Estimated by a model fitted to DFT

film of CdP2 (100) on Lu2WO6 (101) by ML-r2SCAN+rVV10 → work of separation 0.82 J/m²
film of YPt3 (110) on Ti5Al2C3 (0001) by ML-r2SCAN+rVV10 → work of separation 5.35 J/m²
film of ScPt3 (100) on Zr (0001) by ML-r2SCAN+rVV10 → work of separation 5.64 J/m²
film of YSb (100) on TiN (100) by ML-r2SCAN+rVV10 → work of separation 0.95 J/m²